# Values estimated by a neural network for possibly hypothetical materials (not simulated directly)

VNbS5 in bilayer form | ML-r2SCAN+rVV10 (remark: this method failed a lab check) | separation work: 0.337 J m-2
ZrTi2Mn4CrC4 (P63/mmc, hexagonal) | ML-DFT (r2SCAN) | formation energy from the elements: -0.38 eV/atom
amorphous In48Hf27Ge25 oxide | ML-r2SCAN+rVV10 (remark: a learned potential made the glass) | per-atom formation energy: -2.32 eV/atom
cesium thallium mercury chloride (CsTlHgCl6) (P312, trigonal) | ML-r2SCAN+rVV10 | CBM effective mass: 1.04 m_0